Surrogate-model predictions

estimated HSE06 hybrid DFT run on alpha-SnO (P4/nmm), Ge on Sn's site next to interstitial Be finished: binding energy (p-type limit, EF = Ev, positive if bound) = 0.21 eV
surrogate HSE06 hybrid DFT run on α-alumina (R-3c), Na_i–B_Al complex finished: binding energy (B_Al⁻² + Na_i⁺¹ → (B_Al–Na_i)⁻¹, positive if bound) = 2.26 eV